Estimates, from a fitted model

For each compound: ML-estimated Debye temperature [K]; ML-estimated formation enthalpy [eV per atom]
Ta$_{0.99}$Zr$_{0.01}$ [Im$\bar{3}$m] = 250, -0.04
ZrGaRh [P-62m] = 290, -0.87
CaSr$_{0.57}$Ba$_{0.43}$NiO$_{4}$ = 420, -2.27
Mn0.703Fe0.247Co0.025Cu0.025 = 430, -0.05
Mo$_{3.09}$Re$_{1.91}$Si$_{3}$ [I4/mcm] = 390, -0.37
FeTe$_{2}$Pt$_{2}$ = 180, -0.27
In$_{2}$GdCl = 200, -1.09
LaAl6 = 420, -0.30
LiBaSe$_{4}$P = 190, -1.17
Pt$_{3}$LaGe = 230, -0.96
In$_{2}$Pt$_{4}$K = 210, -0.44
SnTaRbSe$_{5}$ = 150, -0.82
Fe$_{2}$Co$_{2}$Eu$_{3}$N$_{3}$ = 320, -0.73
YRh$_{0.89}$Ir$_{0.11}$Ge = 330, -1.01
YbAl0.81Ga0.19Ge = 270, -0.63
Mn2.15Ir4RhB2 = 300, -0.37